Estimated by a model fitted to DFT

With surrogate HSE06, we obtain for In on Ga's site next to interstitial Ni in wurtzite GaN (remark: shallow levels aren't counted) a distance of the +1/0 level below the conduction band of 1.38 eV.
Calculations on Ti on Ga's site next to Zr on Ga's site in zinc-blende GaSb in F-43m with estimated HSE06 (remark: shallow levels aren't counted) yield a depth of the +2/0 level below the CBM of 0.07 eV.
Calculations on Al on B's site next to Re on B's site in h-BN in P63/mmc with ML-estimated HSE06 (remark: shallow levels aren't counted) yield an energy of the 0/-1 transition below the conduction band bottom of 1.09 eV.
With ML-predicted HSE06, we obtain for a nearest-neighbor pair of a H interstitial and Te in place of one O atom in beta-Ga2O3 (remark: shallow levels aren't counted) a +5/+3 level below the conduction band minimum of 3.55 eV.
With surrogate HSE06, we obtain for the As_O substitutional defect and a vacant O site on neighbouring sites in hexagonal La2O3 (remark: shallow levels aren't counted) an energy of the 0/-1 transition below the conduction band bottom of 0.93 eV.
With ML-HSE06, we obtain for an interstitial H atom and the Ta-on-Y substitution side by side in bixbyite Y2O3 (remark: shallow levels aren't counted) a depth of the 0/-1 level below the CBM of 0.41 eV.
With ML-HSE06, we obtain for the nearest-neighbour configuration of a single Ta atom replacing C and a single Cr interstitial in 4H-SiC (remark: shallow levels aren't counted) a depth of the 0/-1 level below the CBM of 0.15 eV.
With ML-HSE06, we obtain for interstitial F next to Ti at a site normally held by W in 2H-WS2 in P63/mmc (remark: shallow levels aren't counted) a -2/-3 level below the conduction band minimum of 0.3 eV.
Calculations on an O atom occupying a P site beside a Ga atom occupying an In site in zinc-blende InP in F-43m with ML-estimated HSE06 (remark: shallow levels aren't counted) yield a distance of the +1/0 level below the conduction band of 0.12 eV.
With ML-predicted HSE06, we obtain for the La_Ge-Sn_Ge complex in zinc-blende SiGe in F-43m (an ordered alloy) (remark: shallow levels aren't counted) a distance of the +1/0 level below the conduction band of 0.66 eV.
Calculations on a complex of Ga on the Zr site and interstitial O in monoclinic ZrO2 with surrogate HSE06 (remark: shallow levels aren't counted) yield a E_C − ε(0/-1) of 3.75 eV.
Calculations on the Al_Sn-S_O complex in rutile SnO2 in P42/mnm with estimated HSE06 (remark: shallow levels aren't counted) yield a +1/-1 thermodynamic level below the CBM of 0.93 eV.
With ML-HSE06, we obtain for the Be_C-Se_C complex in diamond (remark: shallow levels aren't counted) a ε(+1/0) measured down from the conduction band edge of 4.44 eV.
Calculations on a C atom occupying a Ge site paired with a C_Ge substitution in rutile GeO2 with surrogate HSE06 (remark: shallow levels aren't counted) yield a E_C − ε(0/-2) of 0.09 eV.
Calculations on interstitial F next to interstitial vanadium (V, which isn't a vacancy) in diamond-cubic Ge in Fd-3m with ML-HSE06 (remark: shallow levels aren't counted) yield a donor ionization energy (0/1+) of 0.3 eV.
With estimated HSE06, we obtain for Si on the Be site beside N replacing an O atom in wurtzite BeO in P63mc (remark: shallow levels aren't counted) a E_C − ε(+2/+1) of 9.27 eV.
With ML-predicted HSE06, we obtain for the Sn_Hf substitutional defect and the W-on-Hf substitution on neighbouring sites in HfO2 in Pca21 (remark: shallow levels aren't counted) an energy of the +1/0 transition below the conduction band bottom of 2.57 eV.
Calculations on interstitial Cl next to a Co interstitial in bixbyite In2O3 with surrogate HSE06 (remark: shallow levels aren't counted) yield a transition level below conduction band (+4/+3) of 2.22 eV.
With surrogate HSE06, we obtain for the V_O defect adjacent to an interstitial K atom in alpha-quartz SiO2 in P3221 (remark: shallow levels aren't counted) a transition level below conduction band (0/-1) of 1.39 eV.
With ML-estimated HSE06, we obtain for one Ga atom in place of a host O atom as a nearest neighbour of the Se_O substitutional defect in θ-Al2O3 (remark: shallow levels aren't counted) a transition level below conduction band (+3/+1) of 4.08 eV.